At the ML-r²SCAN+rVV10 level, the PtSi(011) [Pnma]/Gd3BiO3(100) [C2/m] interface (remark: this method failed a lab check) shows an interface separation energy of 1.64 J/m^2. At the ML-r²SCAN+rVV10 level, Cu(110)/phosphorene monolayer shows an ideal work of separation (unrelaxed) of 1.67 J/m^2. At the ML-r²SCAN+rVV10 with HSE06 band edges level, a ScAs(100) [Fm-3m] contact on Cu2ZnSnSe4(100) [I-4] (remark: this method failed a lab check) shows a ΦBn of 0.09 eV. At the ML-r²SCAN with hybrid band edges level, the MoSe2 monolayer/a-Sm2O3 interface (remark: a learned potential made the glass; this method failed a lab check; 4f levels left out) shows a conduction band offset (CBO, barrier for electrons) of 2.79 eV. At the ML-r²SCAN+rVV10 level, the Sr3P4(010) [Fdd2]/PbTe(111) [Fm-3m] interface (remark: this method failed a lab check) shows an interface separation energy of 0.74 J/m^2. According to ML-r²SCAN+D3, glassy Sb52S48 (remark: a learned potential made the glass) has an estimated gap without tail states of 1.41 eV. At the ML-r²SCAN+rVV10 level, glassy Zr0.6Hf0.4O0.98N0.68 (remark: a learned potential made the glass) shows a Young's modulus of 155 GPa. According to ML-r2SCAN, Np(BH4)3 (space group Fm-3c) has a CBM effective mass of 14.3 m0.